Estimated by a model fitted to DFT

Compound & Symmetry & Case & Method & Remark & Result \\
\hline
monoclinic HfO2 & P21/c & interstitial Cu next to interstitial Li & ML-hybrid DFT (HSE06) & shallow levels aren't counted & (3+/2+) defect level above the top of the valence band 2.11 eV \\
corundum (aluminum oxide) & - & lithium-tungsten pair (Li_i–W_Al) & ML-hybrid DFT (HSE06) & shallow levels aren't counted & (3+/2+) defect level above the top of the valence band 2.98 eV \\
4H-silicon carbide & - & iron-hafnium pair (Fe_i–Hf_Si) & surrogate hybrid DFT (HSE06) & shallow levels aren't counted & (+/0) defect level above the top of the valence band 2.07 eV \\